Estimated by a model fitted to DFT

ML-HSE06 run on monoclinic HfO2, nearest-neighbor pair of Si at an O site and a Si_Hf substitution finished: charge-conserving binding energy for Si_Hf(0) + Si_O(+4) → Si_Hf–Si_O(+4) = 3.27 eV